crystalline Ti3WN4/amorphous HfSiO4 interface | ML-r2SCAN (remark: a learned potential made the glass) | unrelaxed Wad 1.14 J m⁻²
Sc2GaIn8(100) slab in P4/mmm, tetragonal | ML-r2SCAN | surface energy per unit area 0.63 J m⁻²
SrScRhO4 in P-1, triclinic | ML-r2SCAN+rVV10 | formation energy per atom -2.65 eV/atom
Sn7H12C7N8O8 in P2_1, monoclinic | ML-r2SCAN+rVV10 | me* 2.28 m₀
melt-quenched amorphous Hf–Al–Sr–O (23.3 at.% Hf, 8 at.% Al, 5.1 at.% Sr and 63.6 at.% O) | ML-r2SCAN (remark: a learned potential made the glass) | static relative permittivity 15.7
Ti2As in I4/mmm | ML-r2SCAN | αV/3 at 300 K 9.1 ppm/K
CuAl in contact with GaN(000-1) | ML-r2SCAN | interfacial energy 0.27 J m⁻²
CaThGe3O9 in R-3, rhombohedral, vacant oxygen site (Va_{O}), at the allowed chemical potentials that minimize its formation energy | ML-r2SCAN with HSE06 band edges (remark: further charges may be stable) | formation energy (EF = Eg/2) 1.38 eV
KGeBS4 in P2_1, monoclinic | ML-r2SCAN+rVV10 | formation energy per atom -0.78 eV/atom
hexagonal In2Se3(10-10)/cubic CdSe(100) heterointerface | ML-r2SCAN+rVV10 with HSE06 band edges | valence band offset Ev(In2Se3) − Ev(CdSe) -0.08 eV
Bi3CeTe6 in P-31c, trigonal | ML-HSE06+SOC | me* 0.56 m₀
ZnMnF4(101) slab in P2, monoclinic, from the bulk band edges | ML-r2SCAN+U | ionization potential (IP) 6.88 eV
Cu3Au(111) on ZrO2(−111) (baddeleyite structure) | ML-r2SCAN+rVV10 with HSE06 band edges | electron Schottky barrier 1.62 eV
TiPdPt4 in Pmmm | ML-r2SCAN | resistivity ρ at 300 K 17.3 μΩ-cm
melt-quenched amorphous NiAsS (atomic ratio Ni:As:S = 28:35:37) | ML-r2SCAN with HSE06's shift (remark: a learned potential made the glass; this method failed a lab check) | estimated optical gap E_opt from Tauc extrapolation 1.63 eV
ZnHF3 in P2_1/c, monoclinic | ML-r2SCAN+U+rVV10 | hole effective mass 6.2 m₀
YRhOsS5 in P4, tetragonal | ML-r2SCAN+rVV10 | estimated band-gap energy 0.06 eV
Ba24AuZr5O36 in P1 | ML-r2SCAN | rigidity modulus 37.2 GPa
Zr4RhIr2 in R-3m, rhombohedral | ML-r2SCAN | formation energy per atom -0.85 eV/atom
Pt3CTe in P-3, trigonal | ML-r2SCAN | plasma energy 4.07 eV
Ag2TiO3(10-1) slab in P2_1/m, monoclinic | ML-r2SCAN | surface energy per unit area 0.60 J m⁻²
BeTl2Ni2GeSb8 in Pmm2, orthorhombic, paired Sb-on-Ge and Ge-on-Sb antisites, charge: 0 | ML-r2SCAN | energy cost of swapping two nearby atoms 0.40 eV
amorphous Sc2Sn2O7 on an InGaAs2 substrate | ML-r2SCAN with hybrid band edges, after melting in r2SCAN (remark: this method failed a lab check) | conduction-edge offset (Sc2Sn2O7 minus InGaAs2) 1.01 eV
melt-quenched amorphous La–Al–Si–O (18.8 at.% La, 11.5 at.% Al, 8.1 at.% Si and 61.6 at.% O) | an ML model of a learned potential | volumetric mass density 4.69 g cm⁻³